Predictions of a model fitted to DFT for possibly hypothetical materials (not first-principles results)

ML-HSE06 predicts that Fr2MnF5 (P4/mmm) has an estimated band gap of 4.1 eV. ML-HSE06 predicts that Sm2US5 (P6_1) (remark: 4f levels left out) has an estimated band gap of 1.8 eV. ML-QSGW predicts that FeBi3Pd2Au3S6O3 (P2_12_12_1) has an estimated band gap of 1.5 eV. ML-HSE06 predicts that PdGe3Si (C2/m) has an estimated band gap of 0.0 eV. ML-HSEsol predicts that CaB6Pb2O12 (Pbcn) has an estimated band gap of 5.1 eV. ML-HSE06 gives Au2InAlTe4 (I222) an estimated band gap of 1.4 eV. ML-HSE06 predicts that BaPbZnO2I2 (Cm) has an estimated band gap of 3.9 eV. ML-HSE06 predicts that EuNb3Sb6 (P63/mcm) has an estimated band gap of 0.0 eV. ML-HSE06 predicts that CsGe2N3 (I4/mmm) has an estimated band gap of 2.7 eV. an ML model of an optimally tuned hybrid with spin-orbit coupling gives Ba3Ga2O6 (I4/mmm) an estimated band gap of 2.9 eV. ML-HSE06 gives CdGa2NpCl6 (P-6) an estimated band gap of 2.2 eV. ML-HSE06 predicts that Cs2AuBr2Cl2 (C2) has an estimated band gap of 1.6 eV. ML-HSE06 predicts that InAl4Sb5 (Imm2) has an estimated band gap of 1.6 eV. ML-HSE06 gives CaBiO3 (C2/c) an estimated band gap of 1.9 eV. ML-HSE06 gives Sr2HoTaO6 (P21/c) (remark: 4f levels left out) an estimated band gap of 5.5 eV. ML-HSE06 predicts that Rb2Nb6VI18 (R-3) has an estimated band gap of 1.1 eV. ML-HSE06 gives InBS3 (Cc) an estimated band gap of 2.8 eV. ML-HSE06 gives Bi2ZnNiO6 (P2_1/c) an estimated band gap of 1.0 eV. ML-evGW0 predicts that Ca3Al2N4 (Pnna) has an estimated band gap of 4.3 eV. ML-HSE06 predicts that TlSbO4 (P1) has an estimated band gap of 1.5 eV. ML-HSE06 gives LiScZr4Pt4Sn5 (R3m) an estimated band gap of 1.0 eV. ML-G0W0 with spin-orbit coupling gives Sr2Ti2CdSe6O2 (P2/c) an estimated band gap of 1.8 eV. ML-GW (G0W0@HSE06) gives LiIrMo3O8 (P6_3mc) an estimated band gap of 2.4 eV. ML-HSE06 with spin-orbit coupling predicts that Bi4Sb3Te (R3m) has an estimated band gap of 0.0 eV. ML-HSE06 predicts that CuSnUS4 (Imma) has an estimated band gap of 0.5 eV. ML-HSE06 predicts that Ba8LaLu3Np4O24 (P-1) has an estimated band gap of 2.9 eV. ML-HSE06 predicts that RbK4I4Br (I4/m) has an estimated band gap of 5.0 eV. ML-HSE06 gives GeSbTe (P-3m1) an estimated band gap of 0.0 eV. ML-HSE06 gives CrTi4Se8 (C2/m) an estimated band gap of 0.0 eV. ML-HSE06 gives PdSe2Cl6 (Fd-3m) an estimated band gap of 2.3 eV. ML-HSE06 predicts that CuRuAlP3 (Cm) has an estimated band gap of 0.0 eV. ML-HSE06 gives C4H8Br2NpO3 (C2/c) an estimated band gap of 3.1 eV.